A fitted model's guesses for materials that may not exist (not first-principles results)

Pt(001)/ZrSiO4(100) interface by ML-r2SCAN+rVV10 with HSE06 band edges -> Schottky barrier Φn 2.76 eV
Al3Sc(111)/BaF2(111) interface by ML-r2SCAN+rVV10 with HSE06 band edges -> Schottky barrier Φn 2.48 eV
Ag(001) on Nb2O5(111) (B-type pentoxide structure) by ML-r2SCAN+rVV10 with HSE06 band edges -> Schottky barrier Φn 0.49 eV
Tl(0001)/NaTaO3(001) interface by ML-r2SCAN+rVV10 with HSE06 band edges -> Schottky barrier Φn 0.10 eV